Approximate values: calculated results with some random noise added.

For I4/mmm Bi2O2Se(101) on Fd-3m Si(111), we find the approximate r²SCAN+rVV10 with HSE06 band edges conduction-band offset (film minus the substrate) to be about -1.3 eV.
The approximate r²SCAN+rVV10 work of separation for ReB₂ (112̄0) (rhenium diboride type) with a NiAl (110) overlayer is about 4.22 J m-2.
For GaAs/In₀.₃₇₅Ga₀.₆₂₅As₀.₂₅P₀.₇₅, strained to GaAs (001), the approximate HSE06 + SOC valence-band offset (first layer minus the second layer) is 0.3 eV.
Density functional theory with approximate HSE06 hybrid DFT puts the complex binding energy (positive = bound) for Fermi energy at the conduction band edge for the Mg_Ga–Hf_Ga center in β-gallium(III) oxide (C2/m) at about 0.85 eV.
Within the approximate r2SCAN meta-GGA approximation, the lowest energy found at a separation of 4.98 Å relative to the nearest-neighbor pair (charge state 0) for the Y_Hf–F_O center in monoclinic hafnia takes the value about 0.28 eV.
What does approximate r²SCAN+rVV10 with HSE06 band edges give for the valence-band offset (bottom layer minus the top layer) of phosphorene on TiNBr (remark: unreliable, as it has next to no gap; this method failed a lab check: barrier for holes)? about -0.84 eV.
Within the approximate HSE06 hybrid DFT approximation, the complex binding energy (positive = bound) for (v_Zn–Hᵢ) (q = +2) formed from v_Zn (q = +1) + Hᵢ (q = +1) for the Hᵢ–v_Zn center in IGZO (InGaZnO₄) (P2/m, ordered arrangement of the alloy atoms) (remark: the host may rearrange around v_Zn–H_i(+2); a lower state of v_Zn–H_i(+2) may be missing; the host may rearrange around v_Zn(+1); a lower state of v_Zn(+1) may be missing) takes the value 0.40 eV.
The entry for the 2D heterostructure InSe/MoSi₂N₄ (remark: this method failed a lab check: barrier for holes) records the approximate r²SCAN+rVV10 with HSE06 band edges valence-band offset (bottom layer minus the top layer) as about 0.32 eV.
This section concerns the N_Si–Al_Si center in silicon (Si), whose (0/-) CTL above the VBM in approximate r2SCAN meta-GGA is about 0.48 eV.
The approximate HSE06 hybrid DFT data give the complex binding energy (positive = bound) for neutral pair from neutral constituents for C on O's site next to La on Zr's site in monoclinic ZrO2 (P21/c) as 2.95 eV.
If you need the work of separation for Imma Zn2SnO4(001) [spinel (100)] on Fm-3m SrS(100), approximate r²SCAN+rVV10 gives 1.63 J m-2.
For the Er–AlSb (001) interface (remark: this method failed a lab check: a barrier's change between two contacts on one III–V crystal; this method failed a lab check: a barrier's change between two nitrides or other such compounds on Si or Ge; 4f levels left out), the approximate r²SCAN with HSE06 band edges Schottky barrier Φn is 0.5 eV.
The short answer is that the approximate HSE06 hybrid DFT complex binding energy (positive = bound) for neutral pair from neutral constituents for Ca on Ga's site next to In on Ga's site in wurtzite GaN (P63mc) is -0.44 eV.
Entry for vacancy-assisted diffusion of substitutional Nb on Hf sites in hafnia (HfO₂) (P2₁/c, monoclinic, -3 charge state): approximate r2SCAN meta-GGA ΔEm ([0 0 1] direction) = about 3.05 eV.
Applied to H as an interstitial at the interface of Si0.75Ge0.25 on Si(110) (1.19×10¹⁴ per cm²) (remark: the alloy is an ordered stand-in), approximate r2SCAN meta-GGA gives the energy of an interstitial in bulk Si₀.₇₅Ge₀.₂₅ relative to the main interface site as 0.06 eV.
Density functional theory with approximate HSE06 + SOC puts the segregation energy relative to the bulk for substitutional P on Si site 13 (6 Ti and 2 Si neighbors) in the film of the amorphous Ti₀.₅₀Si₀.₅₀/Si contact (sample 6) at -1.03 eV.
